Machine-learning estimates, not calculations

2H-MoS2 (P63/mmc), C on S's site next to Na on Mo's site / estimated hybrid DFT (HSE06) (remark: shallow levels aren't counted) / Ec − ε(-1/-2) 0.39 eV
Si2N2O (Cmc21), F-for-O substitution adjacent to antisite O on the N sublattice / ML-predicted hybrid DFT (HSE06) (remark: shallow levels aren't counted) / Ec − ε(0/-2) 1.34 eV
zinc-blende GaAs (F-43m), Ag on Ga's site next to Cu on Ga's site / surrogate hybrid DFT (HSE06) (remark: shallow levels aren't counted) / Ec − ε(-1/-2) 0.92 eV
2H-WS2, Mg-for-W substitution adjacent to a W-site vacancy / surrogate hybrid DFT (HSE06) (remark: shallow levels aren't counted) / Ec − ε(-1/-2) 0.67 eV
zinc blende AlAs, antisite Al on the As sublattice adjacent to a F-for-As substitution / ML-estimated hybrid DFT (HSE06) (remark: shallow levels aren't counted) / Ec − ε(0/-1) 0.66 eV
ZB InP, Ga-for-P substitution adjacent to a Sr-for-In substitution / ML-hybrid DFT (HSE06) (remark: shallow levels aren't counted) / Ec − ε(+1/0) 0.94 eV
beta-Ga2O3 (C2/m), Be-for-Ga substitution adjacent to an Y-for-Ga substitution / ML-hybrid DFT (HSE06) (remark: shallow levels aren't counted) / Ec − ε(0/-1) 2.94 eV
monoclinic ZrO2, Sr-for-Zr substitution adjacent to a Ta-for-Zr substitution / surrogate hybrid DFT (HSE06) (remark: shallow levels aren't counted) / Ec − ε(+2/+1) 4.78 eV
quartz-type GeO2, Mo-for-Ge substitution adjacent to a Ge-site vacancy / ML-predicted hybrid DFT (HSE06) (remark: shallow levels aren't counted) / Ec − ε(+2/+1) 3.55 eV
HfO2 (Pca21), As on Hf's site next to Si on Hf's site / ML-estimated hybrid DFT (HSE06) (remark: shallow levels aren't counted) / Ec − ε(-1/-3) 1.28 eV
cubic Sc2O3 (Ia-3), Sr-for-Sc substitution adjacent to a Zn-for-Sc substitution / ML-hybrid DFT (HSE06) (remark: shallow levels aren't counted) / Ec − ε(0/-1) 4.41 eV
α-Al2O3 (R-3c), Ge-for-Al substitution adjacent to a W-for-Al substitution / ML-hybrid DFT (HSE06) (remark: shallow levels aren't counted) / Ec − ε(+1/0) 3.04 eV
ceria (CeO2), Mn-for-Ce substitution adjacent to a Sc-for-Ce substitution / ML-predicted hybrid DFT (HSE06) (remark: shallow levels aren't counted) / Ec − ε(-1/-2) 1.59 eV
diamond cubic Si (Fd-3m), C at a substitutional site adjacent to an interstitial vanadium atom / ML-predicted hybrid DFT (HSE06) (remark: shallow levels aren't counted) / Ec − ε(+2/+1) 0.82 eV
GaSb-I, Ge-for-Ga substitution adjacent to an interstitial H atom / ML-estimated hybrid DFT (HSE06) (remark: shallow levels aren't counted) / Ec − ε(+2/0) 0.68 eV
InGaZnO4 (P2/m), Ba-for-Zn substitution adjacent to a Ti-for-In substitution, an ordered alloy / ML-predicted hybrid DFT (HSE06) (remark: shallow levels aren't counted) / Ec − ε(+2/+1) 2.7 eV
4H-SiC, B-for-C substitution adjacent to a Zn-for-C substitution / surrogate hybrid DFT (HSE06) (remark: shallow levels aren't counted) / Ec − ε(+1/0) 2.32 eV
zinc blende CdTe, F-for-Te substitution adjacent to an I-for-Te substitution / ML-hybrid DFT (HSE06) (remark: shallow levels aren't counted) / Ec − ε(+2/0) 0.37 eV
beta-Si3N4, Nb-for-Si substitution adjacent to a P-for-Si substitution / ML-predicted hybrid DFT (HSE06) (remark: shallow levels aren't counted) / Ec − ε(+2/+1) 3.37 eV
ZrSiO4 (I41/amd), Hf on Zr's site next to In on Zr's site / estimated hybrid DFT (HSE06) (remark: shallow levels aren't counted) / Ec − ε(0/-1) 5.96 eV
rutile TiO2 (P42/mnm), W on Ti's site next to interstitial Fe / ML-hybrid DFT (HSE06) (remark: shallow levels aren't counted) / Ec − ε(+4/+3) 1.43 eV
wurtzite AlN, As-for-N substitution adjacent to a P-for-Al substitution / ML-predicted hybrid DFT (HSE06) (remark: shallow levels aren't counted) / Ec − ε(+2/0) 1.87 eV
rhombohedral LaAlO3 (R-3c), Re-for-Al substitution adjacent to an interstitial H atom / estimated hybrid DFT (HSE06) (remark: shallow levels aren't counted) / Ec − ε(+5/+4) 3.47 eV
2H-WSe2 (P63/mmc), C on W's site next to Re on W's site / estimated hybrid DFT (HSE06) (remark: shallow levels aren't counted) / Ec − ε(0/-1) 0.84 eV